Machine-learning estimates for real and hypothetical materials

Sc3CoRu2 (P-3m1, #164)
functional: ML-r²SCAN
formation energy per atom: -0.5 eV per atom

HfTaSi4 (P4mm)
functional: ML-r²SCAN
formation energy per atom: -0.5 eV per atom